Surrogate-model predictions

[ML-estimated r2SCAN+rVV10] R-3m CuInO2(01-12) on I41/amd TbPO4(100): interfacial work of separation = 1.21 J/m^2
[ML-estimated r2SCAN+rVV10] P63/mmc Pm(0001) on Pmn21 Cu2ZnSiS4(010) (remark: this method failed a lab check: work of separation): interfacial work of separation = 1.89 J/m^2